Machine-learning estimates, not calculations

| Crystal | Theory | Remark | W_sep [J/m2] |
|---|---|---|---|
| Ge₂As₂Te₅ (0001) covered by B (011̄2) | ML-r²SCAN+rVV10 | - | 2.3 |
| Fd-3m ScNi2(100) on Fm-3m HfC(100) | ML-r²SCAN+rVV10 | - | 3.6 |
| Th (100) covered by Cs (100) | ML-r²SCAN+rVV10 | - | 0.4 |
| C2/c Pd5B2(100) on I4/m Ti5Te4(110) | ML-r²SCAN+rVV10 | - | 1.8 |
| Rb₂TeCl₆ (110) covered by Ti₅Te₄ (100) | ML-r²SCAN+rVV10 | this method failed a lab check: work of separation | 0.6 |
| K (100) covered by MnIr (110) | ML-r²SCAN+rVV10 | - | 1.3 |
| ZnSb (100) covered by ZnAl₂O₄ (100) | ML-r²SCAN+rVV10 | - | 1.2 |
| Pt (111)/TaN-ended Ta₂N (112̄1) | ML-r²SCAN+rVV10 | this method has passed no lab check, and failed one on pairs that react | 5 |
| MgSiN₂ (100) covered by Ta₂Ni (101) | ML-r²SCAN+rVV10 | this method failed a lab check: work of separation | 2.9 |
| Fd-3m Ge(111) on R-3m KNdTe2(0001) | ML-r²SCAN+rVV10 | - | 0.4 |
| Ir (111)/BaF₂ (111) | ML-r²SCAN+rVV10 | this method failed a lab check: a work of adhesion's change between two substrates | 0.6 |
| TiSi₂ (001) [Cmcm] covered by V₃S (110) | ML-r²SCAN+rVV10 | - | 2.8 |
| InGaSb₂ (100) [zincblende (110)] covered by Al₆Ge₅ (101̄1) | ML-r²SCAN+rVV10 | - | 1.1 |
| Ce (111)/N-ended Ta₂N (1̄21̄1) | ML-r²SCAN+rVV10 | this method has passed no lab check, and failed one on pairs that react | 3.3 |
| ThP (100) covered by ZrSi₂ (010) | ML-r²SCAN+rVV10 | - | 1.9 |
| Fm-3m MgS(100) on P4/mmm K2PtCl4(001) | ML-r²SCAN+rVV10 | - | 0.1 |